Estimates from a network trained on simulations for known or invented materials (not simulated directly)

With ML-r2SCAN with HSE06's shift, we obtain for amorphous Lu66P18Zn9Mg7 oxide (remark: a learned potential made the glass; this method failed a lab check) an estimated Tauc gap of 5.16 eV.
With ML-r2SCAN with HSE06's shift, we obtain for amorphous Ge<sub>49</sub>Se<sub>27</sub>Te<sub>24</sub> (remark: a learned potential made the glass; this method failed a lab check) an estimated Tauc gap of 0.55 eV.
With ML-r2SCAN with HSE06's shift, we obtain for amorphous GeO<sub>2</sub>/Al<sub>2</sub>O<sub>3</sub>-doped SiO<sub>2</sub> (8.5 mol% GeO<sub>2</sub> and 6.4 mol% Al<sub>2</sub>O<sub>3</sub>) (remark: a learned potential made the glass; this method failed a lab check) an estimated Tauc gap of 6.21 eV.
With ML-r2SCAN with HSE06's shift, we obtain for amorphous Ga61Ni21Si11Al7 oxide (remark: a learned potential made the glass; this method failed a lab check) an estimated Tauc gap of 3.78 eV.
With ML-r2SCAN with HSE06's shift, we obtain for amorphous ZrO<sub>2</sub>-TiO<sub>2</sub>-P<sub>2</sub>O<sub>5</sub>-SrO (molar ratio 36.4:31.8:13.6:18.2) (remark: a learned potential made the glass; this method failed a lab check) an estimated Tauc gap of 4.49 eV.
With ML-r2SCAN with HSE06's shift, we obtain for amorphous SiO<sub>2</sub>/TiO<sub>2</sub>-doped Bi<sub>2</sub>O<sub>3</sub> (15.8 mol% SiO<sub>2</sub> and 8.8 mol% TiO<sub>2</sub>) (remark: a learned potential made the glass; this method failed a lab check) an estimated Tauc gap of 3.22 eV.
Calculations on amorphous B58Fe29Si13 oxide with ML-r2SCAN with HSE06's shift (remark: a learned potential made the glass; this method failed a lab check) yield an estimated Tauc gap of 4.68 eV.
Calculations on amorphous Bi<sub>0.61</sub>Ge<sub>0.39</sub>O<sub>1.43</sub>N<sub>0.18</sub> with ML-r2SCAN with HSE06's shift (remark: a learned potential made the glass; this method failed a lab check) yield an estimated Tauc gap of 3.26 eV.
With ML-r2SCAN with HSE06's shift, we obtain for amorphous Si91Zr9 oxynitride with 40% N (remark: a learned potential made the glass; this method failed a lab check) an estimated Tauc gap of 4.04 eV.
With ML-r2SCAN with HSE06's shift, we obtain for amorphous Se<sub>53</sub>Ge<sub>23</sub>As<sub>18</sub>Te<sub>6</sub> (remark: a learned potential made the glass; this method failed a lab check) an estimated Tauc gap of 1.37 eV.
With ML-r2SCAN with HSE06's shift, we obtain for amorphous Ge34Te35S24Se7 (remark: a learned potential made the glass; this method failed a lab check) an estimated Tauc gap of 0.82 eV.
With ML-r2SCAN with HSE06's shift, we obtain for amorphous P8As3Se89 (remark: a learned potential made the glass; this method failed a lab check) an estimated Tauc gap of 1.48 eV.
With ML-r2SCAN with HSE06's shift, we obtain for amorphous Se<sub>49</sub>Sb<sub>44</sub>In<sub>7</sub> (remark: a learned potential made the glass; this method failed a lab check) an estimated Tauc gap of 0.89 eV.
Calculations on amorphous Si<sub>0.57</sub>Al<sub>0.43</sub>O<sub>0.91</sub>N<sub>0.58</sub> with ML-r2SCAN with HSE06's shift (remark: a learned potential made the glass; this method failed a lab check) yield an estimated Tauc gap of 5.29 eV.
Calculations on amorphous Sb<sub>38</sub>Se<sub>35</sub>Te<sub>21</sub>Ge<sub>6</sub> with ML-r2SCAN with HSE06's shift (remark: a learned potential made the glass; this method failed a lab check) yield an estimated Tauc gap of 0.92 eV.
With ML-r2SCAN with HSE06's shift, we obtain for amorphous ZnO-La<sub>2</sub>O<sub>3</sub>-Ta<sub>2</sub>O<sub>5</sub> (molar ratio 57.1:22.1:20.7) (remark: a learned potential made the glass; this method failed a lab check) an estimated Tauc gap of 4.72 eV.
With ML-r2SCAN with HSE06's shift, we obtain for amorphous GeO<sub>2</sub>-WO<sub>3</sub>-Ga<sub>2</sub>O<sub>3</sub> (molar ratio 71.8:25.6:2.6) (remark: a learned potential made the glass; this method failed a lab check) an estimated Tauc gap of 4.50 eV.
With ML-r2SCAN with HSE06's shift, we obtain for amorphous Ge41Sb20Te39 (remark: a learned potential made the glass; this method failed a lab check) an estimated Tauc gap of 0.34 eV.
Calculations on amorphous Ge19Si15Se66 with ML-r2SCAN with HSE06's shift (remark: a learned potential made the glass; this method failed a lab check) yield an estimated Tauc gap of 1.72 eV.
Calculations on amorphous Al<sub>0.55</sub>Ge<sub>0.27</sub>Si<sub>0.18</sub>O<sub>1.6</sub>N<sub>0.08</sub> with ML-r2SCAN with HSE06's shift (remark: a learned potential made the glass; this method failed a lab check) yield an estimated Tauc gap of 4.80 eV.
Calculations on amorphous HfO<sub>2</sub>-Lu<sub>2</sub>O<sub>3</sub>-ZrO<sub>2</sub> (molar ratio 81.6:11.7:6.7) with ML-r2SCAN with HSE06's shift (remark: a learned potential made the glass; this method failed a lab check) yield an estimated Tauc gap of 5.44 eV.
With ML-r2SCAN with HSE06's shift, we obtain for amorphous SiO<sub>2</sub>-K<sub>2</sub>O (molar ratio 80.2:19.8) (remark: a learned potential made the glass; this method failed a lab check) an estimated Tauc gap of 6.04 eV.
Calculations on amorphous Mg48Si41Al11 oxide with ML-r2SCAN with HSE06's shift (remark: a learned potential made the glass; this method failed a lab check) yield an estimated Tauc gap of 5.72 eV.
Calculations on amorphous Al<sub>0.83</sub>Si<sub>0.11</sub>Hf<sub>0.06</sub>O<sub>1.11</sub>N<sub>0.31</sub> with ML-r2SCAN with HSE06's shift (remark: a learned potential made the glass; this method failed a lab check) yield an estimated Tauc gap of 4.96 eV.